Note: every value here is a machine-learned estimate of the named method's result; none was calculated or measured. Some random noise has been added.

The neutral-state binding energy obtained with ML-predicted HSE06 for zircon, ZrSiO4 containing one N atom in place of a host O atom and a single Si vacancy as nearest neighbours is 5.16 eV.
When Ru occupying one Ti site and Se on the O sublattice side by side in anatase TiO2 is treated with ML-predicted HSE06, the association energy (energy released on pairing, with all species neutral) is 1.34 eV.
The value we adopt for the ML-predicted HSE06 neutral complex binding energy of interstitial Sc directly beside Ru at a site normally held by La in hexagonal La2O3 is 3.9 eV.
If you need the pair binding strength (energy by which the neutral pair lies below its separate neutral constituents) for As occupying one O site paired with an empty O lattice site at nearest-neighbour distance in SnO2 (P42/mnm), ML-predicted HSE06 gives 2.1 eV.
Question: For 3C-SiC containing the Ru_i defect and an interstitial S atom as nearest neighbours, what is the pair stabilization energy (energy saved by combining two neutral defects into a neutral complex) in ML-predicted HSE06? Answer: 2.39 eV.
Our ML-predicted HSE06 estimate of the pair binding energy (energy of the isolated neutral defects minus that of the neutral pair) for the nearest-neighbour pair of the Te_O substitutional defect and Si at a site normally held by In in bixbyite In2O3 is about 0.4 eV.
The ML-predicted HSE06 number for the pairwise binding energy of N on the O sublattice in the first coordination shell of the Ag_Ge substitutional defect in rutile GeO2 (remark: all defects neutral) is 0.7 eV.
If you need the neutral-pair binding energy (positive when the pair is more stable than its separate neutral parts) for a defect pair in α-Al2O3 with substitutional Br on the O site next to a single Y atom replacing Al, ML-predicted HSE06 gives 1.01 eV.
The value we adopt for the ML-predicted HSE06 pairwise binding energy of a single Na interstitial adjacent to substitutional Zr on the Ga site in zinc-blende GaAs (remark: all defects neutral) is 0.45 eV.
The ML-predicted HSE06 result for the neutral complex binding energy of the defect formed when an empty Te lattice site captures H at an interstitial site in CdTe (F-43m) is 2.0 eV.
